{"formula": "gadolinium sesquichloride (Gd2Cl3)", "sg": "C2/m", "case": "chlorine vacancy", "xc": "ML-r2SCAN+rVV10 with HSE06 band edges", "remark": "further charges may be stable", "transition level above valence band (+1/0) [eV]": 0.7}